# ML estimates for real and hypothetical materials

ML-PBEsol predicts that La4Be3 in Im-3m has a magnetization M of 0.001 Bohr magnetons per atom.
ML-r2SCAN+rVV10 gives lanthanum zinc nitride (La2Zn3N4) in P-31m, trigonal an atomic volume of 14.1 Å³ per atom.
ML-r2SCAN gives intermetallic Ca2Au6Al in P-3m1, trigonal a ρλ along the worst axis of 18.8 ×10⁻¹⁶ Ω m².
ML-r2SCAN + SOC predicts that Cs2TcH9 in P-62m has a bandgap (r2SCAN, SOC included) of 4.96 eV.